Estimates, from a fitted model

Columns: ML-estimated longitudinal sound velocity [m/s]; ML-estimated thermal conductivity k [W/(cm K)]; ML-estimated shear modulus μ [gigapascals]; ML-estimated Knoop hardness [HV]
rubidium cadmium chloride (Rb₅Cd₂Cl₉), 2951 0.0097 8 40
F₂, 2489 0.0233 3.5 53
intermetallic Pd₀.₇Cu₀.₃, 4582 0.83 49 180
barium beryllium antimonide (BaBe₂Sb₂), 4237 0.0388 33 330
KAsBe, 5108 0.108 29 360
lutetium cobalt nickel antimonide (LuCo₀.₃Ni₀.₇Sb), 4409 0.0269 59 690
NaRb2I3, 2347 0.0088 5.9 16
Ni₂MgSbAs, 4726 0.249 39 420
potassium iron bromide (KFe₃Br₁₀), 2445 0.0110 6.5 100
yttrium indium oxide (Y₃In₅O₁₂), 6244 0.073 67 1000
P₅Pb₃Se₁₀, 2927 0.0100 15 100
Rb4In9Se9, 2819 0.0089 12 100
CaMg(GeO₃)₂, 6628 0.054 62 729
cadmium titanium nickel antimonide (CdTiNi₂Sb₂), 4550 0.0302 46 480
Ba2MnCuSO3, 4868 0.0176 42 460
Gd0.9Y0.1, 2973 0.063 22 74
magnesium iridium carbide (MgIr₂C), 4843 0.305 90 1000
Be0.4La1.6Si0.49Sn0.5Bi0.01, 4147 0.0120 33 380
Li0.4N0.6, 5917 0.081 20 150